# Estimates from a network trained on simulations for materials that may not exist

We ran ML-r²SCAN on triclinic PbBi₆O₄(AsO₄)₄ (space group P-1) and found that its energy spacing of the two uppermost valence bands is 0.017 eV.
When hexagonal ErNi₃Ga₂ (space group P-62m) is calculated with ML-r²SCAN, the imaginary part of the interband dielectric function at 1 eV is 36.7.
We ran ML-r2SCAN+rVV10 with HSE06 band edges on the trigonal GeO₂(10-10)/orthorhombic PtGeSe(010) interface and found that its CBO (GeO₂ − PtGeSe) is 1.55 eV.
When tetragonal Al₅RhAu₄ (space group P4/mmm) is calculated with ML-r²SCAN, the elastic modulus c11 is 169 GPa.
When hexagonal YMgFe₂ (space group P6₃/mmc) is calculated with ML-r²SCAN, the imaginary part of the interband dielectric function at 0.5 eV is 58.
We ran ML-r²SCAN on trigonal Cs₂Sr₂ZnTe₂Pt₂O₁₄ (space group P312) and found that its dimensionless Fröhlich coupling strength for electrons is 6.4.
We ran ML-r²SCAN on orthorhombic KNaSc₂Ge₂O₈ (space group Fdd2) and found that its electron mass parallel to the c-axis is 0.54 m0.
We ran ML-r²SCAN on MgPt6Ga2 (space group C2/m) and found that its spectral extent of optical hyperbolicity is 0.000 eV.